Machine-learning estimates for materials that may not exist

- triclinic Mn4Sn3SbIr3O22 (P-1, No. 2): ML-HSE06 estimated band gap 0.20 eV
- monoclinic ScInAl2O6 (P2/m, No. 10): ML-HSE06 estimated band gap 4.89 eV
- hexagonal Sr3RhPd2Sn3 (P-62m, No. 189): ML-HSE06 estimated band gap 0.00 eV
- orthorhombic Tl2GaO3 (Cmce, No. 64): ML-HSE06 estimated band gap 1.95 eV
- tetragonal K2BeZnF6 (P4/mmm, No. 123): ML-HSE06 estimated band gap 7.71 eV
- AgMg30BSe32 (P-43m): ML-HSEsol estimated band gap 2.71 eV
- RbCuThS3 (Cmcm): ML-GW (G0W0@r2SCAN) estimated band gap 3.20 eV
- trigonal Hg3CdB8O16 (P321, No. 150): ML-HSE06 estimated band gap 3.62 eV
- La2CuZnS5 (Cmc21): ML-HSE06 estimated band gap 0.00 eV
- monoclinic C9H21Sb (Pc, No. 7): ML-HSE06 estimated band gap 5.06 eV
- monoclinic KClO2 (potassium chlorite) (C2/c, No. 15): ML-HSE06 estimated band gap 4.27 eV
- tetragonal Zr5Pb4C6O25 (I4cm, No. 108): ML-HSE06 estimated band gap 4.97 eV
- Ra2EuY6O12 (R-3): ML-HSE06 estimated band gap 1.35 eV
- monoclinic NaBi2FeO6 (P2_1, No. 4): ML-HSE06 estimated band gap 1.57 eV
- monoclinic NdAsO3 (P2_1/c, No. 14): ML-GW (G0W0@r2SCAN) (remark: 4f levels left out) estimated band gap 5.68 eV
- KNaSr2Br6 (R3): ML-HSE06 estimated band gap 5.69 eV
- orthorhombic AcSeCl (Pnma, No. 62): ML-HSE06 estimated band gap 2.88 eV
- orthorhombic Cd3Sb9Pb6O25 (Pnma, No. 62): ML-HSE06 estimated band gap 0.61 eV
- tetragonal Sr8TiBi5 (I-4, No. 82): ML-HSE06 estimated band gap 0.67 eV
- monoclinic KCdBr2F (P2_1/m, No. 11): ML-HSE06 estimated band gap 4.40 eV
- UV3O10 (P-31m): ML-HSE06 estimated band gap 1.77 eV
- rhombohedral CsIrAs2 (R-3m, No. 166): ML-G0W0 with spin-orbit coupling estimated band gap 0.92 eV
- monoclinic SnGeSe2 (Cm, No. 8): ML-HSE06+D3 estimated band gap 0.42 eV
- HgBaSe (Pmmn): ML-HSE06 estimated band gap 0.62 eV
- tetragonal BeTl2SiP4 (I-42m, No. 121): ML-HSE06 estimated band gap 0.71 eV
- orthorhombic CaFeScO4 (Pmc2_1, No. 26): ML-HSE06 estimated band gap 3.50 eV
- K2Ti2O5 (C2/m): ML-HSE06 estimated band gap 5.07 eV
- orthorhombic Ca5Al2Sb6 (Pbam, No. 55): ML-HSE06 estimated band gap 0.63 eV
- orthorhombic RuFeSi3 (Pbcn, No. 60): ML-HSE06 estimated band gap 1.23 eV
- monoclinic Cd3Ag3SbP2 (P2/m, No. 10): ML-HSE06 estimated band gap 0.00 eV
- hexagonal Rb6MgS4 (P6_3mc, No. 186): ML-DD-RSH-CAM with spin-orbit coupling estimated band gap 4.29 eV
- triclinic Pr2MoY2O9 (P-1, No. 2): ML-HSE06 (remark: 4f levels left out) estimated band gap 3.55 eV